# Properties predicted by machine learning (not first-principles results)

According to ML-r²SCAN, RhLiNa2H6 (P-3m1) has a mean electron effective mass of 0.64 electron masses.

According to ML-r²SCAN, amorphous Co24Fe33Cr16Zr27 (remark: a learned potential made the glass) has a formation energy of 0.10 eV/atom.

At the ML-r2SCAN+rVV10 level, a film of ZrSi (010) [Cmcm] on Mo2B (101) [I4/mcm] (remark: this method failed a lab check) shows a work of separation of 4.01 J/m².

According to ML-HSE06 + SOC, MgS0.75Te0.25/InP on Ge(110) (remark: this method failed a lab check) has a hole barrier from the first layer into the second of -0.88 eV.

At the ML-r2SCAN+rVV10 with HSE06 band edges level, the Zn (0001)/monolayer GeS contact (remark: this method failed a lab check) shows an electron barrier of 0.91 eV.

According to ML-r2SCAN+D4, a (10-17) slab of ThPI (R-3m) has an ionization potential of 5.33 eV.

According to ML-r2SCAN+rVV10, Hf-B-La-O-N glass (cation ratio Hf:B:La = 49:46:5, N/(N+O) = 0.38) (remark: a learned potential made the glass) has a Young's modulus of 120 GPa.

At the ML-r²SCAN level, AuCa3Ge3 (Pmmn) shows a shear modulus of 37.2 GPa.

At the ML-r2SCAN+rVV10 level, Sb–B–Te–Se glass (7 at.% Sb, 41 at.% B, 8 at.% Te and 44 at.% Se) (remark: a learned potential made the glass) shows a Young's modulus of 33.8 GPa.

According to ML-r2SCAN+rVV10, a film of Pt (100) [Fm-3m] on AlP (110) [F-43m] (remark: this method failed a lab check) has a work of separation of 3.50 J/m².

At the ML-r²SCAN level, Mg7B (Cmcm) shows a plasma frequency of 5.02 eV.

According to ML-r²SCAN, Au10Pt3Fe2Sr5 (R3m) has a predicted band gap of 0.00 eV.

According to ML-r2SCAN with HSE06 band edges, the WC/AlN (0001) interface (remark: this method failed a lab check) has an electron barrier of 2.56 eV.

According to ML-r²SCAN, amorphous SiO2/HfO2 with a mixed-oxide dipole layer (75% Li, 25% Y) (remark: a learned potential made the glass; this method failed a lab check; the HfO2 is largely crystalline) has a threshold shift of -0.757 V.

At the ML-r2SCAN+rVV10 level, bilayer CrAgP2S6 (remark: this method failed a lab check) shows a work of separation of 0.252 J/m².

At the ML model of a dielectric-dependent hybrid + SOC level, the junction between NaTaO3 and LaSc0.75Al0.25O3, (001) orientation, at the in-plane lattice constant of PrScO3 (remark: this method failed a lab check) shows a hole barrier from the first layer into the second of 0.00 eV.